formula, method, remark, hole barrier from the first layer into the second [eV]
"PbHfO₃–Ba₀.₅Ca₀.₅Zr₀.₂₅Hf₀.₇₅O₃ heterointerface, coherently strained to (001)-oriented CaZrO₃", an ML model of a dielectric-dependent hybrid + spin-orbit coupling, this method failed a lab check, 1.23
"CaSn₀.₅Ti₀.₅O₃–LaScO₃ heterointerface, coherently strained to (001)-oriented LaScO₃", an ML model of a dielectric-dependent hybrid + spin-orbit coupling, this method failed a lab check, -0.29
BaSn0.5Ti0.5O3/La0.5Y0.5ScO3 on KTaO3(001), an ML model of a dielectric-dependent hybrid + spin-orbit coupling, this method failed a lab check, -0.27
"KTa₀.₅Sb₀.₅O₃–SrZrO₃ heterointerface, coherently strained to (001)-oriented PrScO₃", an ML model of a dielectric-dependent hybrid + spin-orbit coupling, this method failed a lab check, 0.00
"LaAl₀.₂₅Sc₀.₇₅O₃–BaGeO₃ heterointerface, coherently strained to (001)-oriented KTaO₃", an ML model of a dielectric-dependent hybrid + spin-orbit coupling, this method failed a lab check, -0.05
"Ba₀.₅Ca₀.₅HfO₃–LaScO₃ heterointerface, coherently strained to (001)-oriented BaTiO₃", an ML model of a dielectric-dependent hybrid + spin-orbit coupling, this method failed a lab check, -0.56
"β-Ga₂O₃–β-AlGaO₃ heterointerface, coherently strained to (2̄01)-oriented β-Al₁.₅Ga₀.₅O₃", an ML model of a dielectric-dependent hybrid + spin-orbit coupling, this method failed a lab check, 0.22
LaLuO3/PbZrO3 on KTaO3(001), an ML model of a dielectric-dependent hybrid + spin-orbit coupling, this method failed a lab check, -0.25
"KTaO₃–LaAl₀.₅In₀.₅O₃ heterointerface, coherently strained to (001)-oriented PbTiO₃", an ML model of a dielectric-dependent hybrid + spin-orbit coupling, this method failed a lab check, -0.03
"PbHfO₃–Ba₀.₅Pb₀.₅Hf₀.₇₅Ti₀.₂₅O₃ heterointerface, coherently strained to (001)-oriented LaInO₃", an ML model of a dielectric-dependent hybrid + spin-orbit coupling, this method failed a lab check, 0.35
"Y₀.₅Bi₀.₅ScO₃–Ba₀.₅Sr₀.₅TiO₃ heterointerface, coherently strained to (001)-oriented PrScO₃", an ML model of a dielectric-dependent hybrid + spin-orbit coupling, this method failed a lab check, 0.50
"CaZr₀.₂₅Hf₀.₇₅O₃–KNbO₃ heterointerface, coherently strained to (001)-oriented SrTiO₃", an ML model of a dielectric-dependent hybrid + spin-orbit coupling, this method failed a lab check, -0.23
"β-Al₀.₇₅Ga₁.₂₅O₃–β-AlGaO₃ heterointerface, coherently strained to (2̄01)-oriented β-Al₀.₅Ga₁.₅O₃", an ML model of a dielectric-dependent hybrid + spin-orbit coupling, this method failed a lab check, 0.08
"β-Al₀.₇₅In₀.₂₅GaO₃–β-Al₀.₂₅In₀.₅Ga₁.₂₅O₃ heterointerface, coherently strained to (2̄01)-oriented β-Al₁.₂₅Ga₀.₇₅O₃", an ML model of a dielectric-dependent hybrid + spin-orbit coupling, this method failed a lab check, -0.34
"Sr₀.₅Ca₀.₅SnO₃–KTaO₃ heterointerface, coherently strained to (001)-oriented La₀.₅Y₀.₅Ga₀.₅Sc₀.₅O₃", an ML model of a dielectric-dependent hybrid + spin-orbit coupling, this method failed a lab check, -0.45
β-AlGaO3/β-In0.5Ga1.5O3 on β-Ga2O3(001), an ML model of a dielectric-dependent hybrid + spin-orbit coupling, this method failed a lab check, -0.24
"BaTiO₃–PbHf₀.₅Ti₀.₅O₃ heterointerface, coherently strained to (001)-oriented GdScO₃", an ML model of a dielectric-dependent hybrid + spin-orbit coupling, this method failed a lab check, -0.71
"SrHf₀.₇₅Sn₀.₂₅O₃–Na₀.₅Ag₀.₅TaO₃ heterointerface, coherently strained to (001)-oriented Sr₀.₅Ca₀.₅ZrO₃", an ML model of a dielectric-dependent hybrid + spin-orbit coupling, this method failed a lab check, -0.95
BaHf0.5Sn0.5O3/LaAl0.75In0.25O3 on Ba0.5Pb0.5Zr0.5Ge0.5O3(001), an ML model of a dielectric-dependent hybrid + spin-orbit coupling, this method failed a lab check, -0.50
"Ca₀.₅Pb₀.₅Zr₀.₇₅Hf₀.₂₅O₃–K₀.₅Na₀.₅SbO₃ heterointerface, coherently strained to (001)-oriented Ca₀.₅Pb₀.₅HfO₃", an ML model of a dielectric-dependent hybrid + spin-orbit coupling, this method failed a lab check, 1.43
LaGaO3/CaSnO3 on KNbO3(001), an ML model of a dielectric-dependent hybrid + spin-orbit coupling, this method failed a lab check, 0.75
"LaAl₀.₅Y₀.₅O₃–CaSnO₃ heterointerface, coherently strained to (001)-oriented SrTiO₃", an ML model of a dielectric-dependent hybrid + spin-orbit coupling, this method failed a lab check, 0.75
"β-AlIn₀.₂₅Ga₀.₇₅O₃–β-Al₁.₅In₀.₂₅Ga₀.₂₅O₃ heterointerface, coherently strained to (010)-oriented β-Al₀.₇₅Ga₁.₂₅O₃", an ML model of a dielectric-dependent hybrid + spin-orbit coupling, this method failed a lab check, 0.13
"β-Al₁.₅In₀.₂₅Ga₀.₂₅O₃–β-Al₁.₂₅In₀.₅Ga₀.₂₅O₃ heterointerface, coherently strained to (2̄01)-oriented β-Ga₂O₃", an ML model of a dielectric-dependent hybrid + spin-orbit coupling, this method failed a lab check, -0.31
"β-In₀.₅Ga₁.₅O₃–β-AlIn₀.₅Ga₀.₅O₃ heterointerface, coherently strained to (2̄01)-oriented β-Ga₂O₃", an ML model of a dielectric-dependent hybrid + spin-orbit coupling, this method failed a lab check, 0.11
"KTa₀.₅Nb₀.₅O₃–Ba₀.₅Sr₀.₅Zr₀.₇₅Sn₀.₂₅O₃ heterointerface, coherently strained to (001)-oriented PbHfO₃", an ML model of a dielectric-dependent hybrid + spin-orbit coupling, this method failed a lab check, 0.66
La0.5Bi0.5AlO3/KTaO3 on LaAlO3(001), an ML model of a dielectric-dependent hybrid + spin-orbit coupling, this method failed a lab check, 0.60
"KTaO₃–Ba₀.₅Pb₀.₅TiO₃ heterointerface, coherently strained to (001)-oriented Sr₀.₅Pb₀.₅Hf₀.₂₅Sn₀.₇₅O₃", an ML model of a dielectric-dependent hybrid + spin-orbit coupling, this method failed a lab check, -0.67
β-AlGaO3/β-Ga2O3 on β-Al0.25In0.25Ga1.5O3(010), an ML model of a dielectric-dependent hybrid + spin-orbit coupling, this method failed a lab check, -0.01
"PbTiO₃–BiGa₀.₇₅In₀.₂₅O₃ heterointerface, coherently strained to (001)-oriented SrHf₀.₂₅Ti₀.₇₅O₃", an ML model of a dielectric-dependent hybrid + spin-orbit coupling, this method failed a lab check, 0.21
"Sr₀.₅Pb₀.₅TiO₃–Ba₀.₅Ca₀.₅HfO₃ heterointerface, coherently strained to (001)-oriented SrTiO₃", an ML model of a dielectric-dependent hybrid + spin-orbit coupling, this method failed a lab check, 1.50
"PbSn₀.₇₅Ti₀.₂₅O₃–NaTaO₃ heterointerface, coherently strained to (001)-oriented LaScO₃", an ML model of a dielectric-dependent hybrid + spin-orbit coupling, this method failed a lab check, 0.60